Estimates, from a fitted model

For each compound: ML-estimated highest zone-centre phonon frequency [cm⁻¹]; ML-estimated bulk modulus [GPa]; ML-estimated modulus of rigidity [GPa]; ML-estimated Vickers hardness H_V [gigapascals]
Co0.99Zn0.01Ta2O6 | 885 210 90 9.0
nickel(II) hydride (NiH2) | 1176 140 60 4.65
Mg4In6FeS14 | 370 69 25 2.81
CsAgC0.5Te1.5 | 653 16 7.5 1.03
AuCO | 1768 31 16 3.25
Ca3.8Sm0.2Bi3 | 196 41 20 1.57
NaMg2FeF7 | 578 80 40 3.34
Cs1.996Ag0.004O2 | 764 25 7.3 1.28
NdLu2IO4 | 612 80 39 5.3
LaAl3B4O12 | 1367 180 75 13.8
Mg2Rh3O9 | 680 170 68 10.5
Rb2Lu2Ti3O10 | 845 120 65 7.5
CsKGeC2 | 1517 19 9 2.07
Li0.5Cu0.5SeCN | 2240 21 9 2.01
In1.6Y0.4O3 | 646 170 63 9.1
Ge2O5 | 984 80 50 10.0
BaAg4S3 | 270 48 17 0.87
SrZnH4O4 | 3636 41 23 2.67
InTeAu | 154 46 18 2.32
Dy0.25Ho0.75AsO4 | 897 140 58 6.4
KSc2GaS5 | 415 51 26 3.41
NiSn(GeO3)3 (P-6c2) | 921 130 58 7.5
Ge4Pt3 | 243 150 47 5.4
RbAgIr2 | 251 70 29 3.52